| Compound | Space group | Theory | Remark | Predicted band gap [eV] |
|---|---|---|---|---|
| Ba2Hf3Mg9Al6Cr3 | P-6, hexagonal | ML-HSE06 | - | 0.0 |
| MnTi4S8 | C2/m, monoclinic | ML-HSE06 | - | 0.0 |
| Ag2WSe4 | I-42m, tetragonal | ML-HSE06 | - | 1.7 |
| C20H32O2Si4 | P-1, triclinic | ML-HSE06 | - | 5.0 |
| K2CuP2S6 | P21/c, monoclinic | ML-DD-r2SCANH | - | 3.3 |
| Rb2Cr2UO10 | P-1, triclinic | ML-DD-RSH-CAM with spin-orbit coupling | - | 6.2 |
| IrCrGe | Pmn21, orthorhombic | ML-HSE06 | - | 0.0 |
| Ag4Sn2TeSeBr4 | Cmc21 | ML-GW (G0W0 from HSE06) | - | 2.3 |
| CuCoRh2O5 | P-6m2 | ML-HSE06 | - | 1.6 |
| Cs2BaP2O7 | P21/c, monoclinic | an ML model of an optimally tuned hybrid with spin-orbit coupling | - | 8.6 |
| Sm2Cr2Bi4W2Br2O17 | P-1, triclinic | ML-HSE06 | 4f levels left out | 2.8 |
| MgW4O12 | Ibam, orthorhombic | ML-HSE06 | - | 0.0 |